Properties predicted by machine learning for materials that may not exist (not simulated directly).

InSn3GeTe5 [P-1], neutral Vac_Ge center, germanium chemical potential at its upper limit
functional: ML-r2SCAN+rVV10
E_form: -0.21 eV

TiRh2Zn [Fm-3m], neutral Vac_Ti center, titanium chemical potential at its upper limit
functional: ML-DFT-r2SCAN
E_form: 3.74 eV

In2Ga3P3S3 [Pmm2], neutral S vacancy, S-rich
functional: ML-r2SCAN+rVV10
E_form: 1.76 eV

AlV4N5 [R-3m], neutral Al vacancy, Al-rich
functional: ML-DFT-r2SCAN
E_form: 2.31 eV

Ti6WN8 [Fm-3m], neutral Vac_N center, nitrogen chemical potential at its upper limit
functional: ML-DFT-r2SCAN
E_form: 1.64 eV

MgB2SnN4 [Pmn21], neutral N vacancy, N-rich
functional: ML-DFT-r2SCAN
E_form: 2.56 eV

LiHgZn2AlS5 [P1], neutral Vac_S center, sulfur chemical potential at its upper limit
functional: ML-r2SCAN+rVV10
E_form: 2.32 eV

ScIn3N4 [Cm], neutral Vac_In center, indium chemical potential at its upper limit
functional: ML-DFT-r2SCAN
E_form: 5.71 eV

CuSc2O4 [P4/mmm], neutral Vac_O center, oxygen chemical potential at its upper limit
functional: ML-DFT-r2SCAN
E_form: 2.64 eV

CdSiAsP [I212121], neutral Vac_Cd center, cadmium chemical potential at its upper limit
functional: ML-DFT-r2SCAN
E_form: 2.71 eV

Y5CuSe4 [I4/m], neutral Se vacancy, Se-rich
functional: ML-DFT-r2SCAN
E_form: 4.82 eV

Nb3V3B4 [Amm2], neutral Va_V center, vanadium chemical potential at its upper limit
functional: ML-DFT-r2SCAN
E_form: 3.71 eV

Nb2V9AgMo4Au2 [P4/mmm], neutral Va_Au center, gold chemical potential at its upper limit
functional: ML-DFT-r2SCAN
E_form: 2.31 eV

SrPbTi2O6 [Amm2], neutral Vac_O center, oxygen chemical potential at its upper limit
functional: ML-DFT-r2SCAN
E_form: 5.26 eV

TiV4C4 [C2/m], neutral Va_C center, carbon chemical potential at its upper limit
functional: ML-DFT-r2SCAN
E_form: 1.48 eV

KZn2(BO3)Cl2 [C2], neutral Vac_K center, potassium chemical potential at its upper limit
functional: ML-DFT-r2SCAN
E_form: 5.47 eV

Sn2SeS [R3m], neutral Se vacancy, Se-rich
functional: ML-r2SCAN+rVV10
E_form: 2.32 eV

Mn2Co3Ge [Cmmm], neutral Co vacancy, Co-rich
functional: ML-DFT-r2SCAN
E_form: 1.38 eV

ErPt2 [I41/amd], neutral Vac_Er center, erbium chemical potential at its upper limit
functional: ML-DFT-r2SCAN
E_form: 4.97 eV

scandium sesquioxide (Sc2O3) [Ia-3], neutral Vac_Sc center, scandium chemical potential at its upper limit
functional: ML-DFT-r2SCAN
E_form: 13.94 eV

Ca5TeO4 [R-3m], neutral O vacancy, O-rich
functional: ML-r2SCAN+rVV10
E_form: 6.64 eV

VGe4C4 [Cm], neutral Va_C center, carbon chemical potential at its upper limit
functional: ML-DFT-r2SCAN
E_form: 0.97 eV

GaRhSe3 [Pnma], neutral Vac_Rh center, rhodium chemical potential at its upper limit
functional: ML-r2SCAN+rVV10
E_form: 3.52 eV

K2Cd(SeO4)2·2H2O [P-1], neutral Vac_K center, potassium chemical potential at its upper limit
functional: ML-DFT-r2SCAN
E_form: 5.90 eV